Machine-learning estimates, not calculations

ML-HSE06 hybrid DFT predicts that Se on O's site next to W on Hf's site in monoclinic HfO2 (space group P21/c) has a binding energy (positive if they attract) (Se_O(0) + W_Hf(+2) → Se_O–W_Hf(+2)) of 0.57 eV.